Values estimated by a neural network for known or invented materials (not simulated directly)

We ran ML-r²SCAN+rVV10 with HSE06 band edges on Im-3m Nb(110) on Cmce LaOS(111) (remark: this method failed a lab check) and found that its n-type SBH is 1.35 eV.

We ran ML-HSE06 on H1 O5 P1 Sn1 (P-1) and found that its estimated VBM–CBM gap is 5.31 eV.

We ran ML-r2SCAN on melt-quenched amorphous Hf25.5Mg7.7Sc3.3O63.6 (remark: a learned potential made the glass) and found that its total dielectric constant (electronic + ionic) is 18.1.

When amorphous Sb20Te36Se44 is calculated with ML-r²SCAN+rVV10 (remark: a learned potential made the glass), the formation energy per atom is -0.02 eV/atom.

When the junction between GaP and In0.25Al0.375Ga0.375As, pseudomorphic on InP(001) is calculated with ML-HSE06 + SOC (remark: this method failed a lab check), the band offset VBM(GaP) − VBM(In0.25Al0.375Ga0.375As) is 0.08 eV.

We ran ML-r2SCAN on the a-SiO2/a-HfO2 heterostructure with a ternary oxide interlayer of 50 cation% Al and 50 cation% Mo (remark: a learned potential made the glass; this method failed a lab check; the HfO2 is largely crystalline) and found that its ΔVT is 0.028 V.

When the Mo–Sn exchange defect in Mo4 O3 Sn9 (P63/mmc) (charge: 0) is calculated with ML-r2SCAN, the E_f (close antisite pair) is 3.52 eV.

When Fe1 Ge1 Hf2 Si4 Ta3 (Pnma) is calculated with ML-r2SCAN, the estimated VBM–CBM gap is 0.00 eV.

We ran ML-r2SCAN on a neutral oxygen monovacancy (VO) in Ag1 Ga1 O2 (P63/mmc) (O-rich) and found that its E_f is 4.02 eV.

When amorphous As35Ga65 is calculated with ML-r²SCAN+D3 (remark: a learned potential made the glass), the estimated band gap excluding tail states is 1.65 eV.

When O9 P2 S1 Sr2 (P-1) is calculated with ML-r2SCAN, the orientation-averaged linear expansion coefficient α(300 K) is 12.5 ppm/K.

When the junction between SrHfO3 and BaHf0.75Sn0.25O3, pseudomorphic on K0.5Ag0.5NbO3(001) is calculated with an ML model of a dielectric-dependent hybrid + SOC (remark: this method failed a lab check), the band offset VBM(SrHfO3) − VBM(BaHf0.75Sn0.25O3) is 0.04 eV.

We ran ML-r²SCAN+D3 on melt-quenched amorphous selenium-sulfur (83 at.% Se and 17 at.% S) (remark: a learned potential made the glass) and found that its formation energy per atom is 0.08 eV/atom.

When MgO (100) [Fm-3m] on WS2 (0001) [P63/mmc] is calculated with ML-r²SCAN+rVV10 with HSE06 band edges, the band offset VBM(MgO) − VBM(WS2) is -0.98 eV.

We ran ML-r2SCAN on melt-quenched amorphous nickel-zirconium-nitrogen (47 at.% Ni, 42 at.% Zr and 11 at.% N) (remark: a learned potential made the glass; the modulus is about 15% above a fully relaxed glass's) and found that its Young's modulus is 111 GPa.

We ran ML-HSE06 + SOC on the junction between CdS0.375Se0.5625Te0.0625 and In0.8125Al0.1875P, pseudomorphic on In0.9375Ga0.0625P(001) (remark: this method failed a lab check) and found that its band offset VBM(CdS0.375Se0.5625Te0.0625) − VBM(In0.8125Al0.1875P) is -0.21 eV.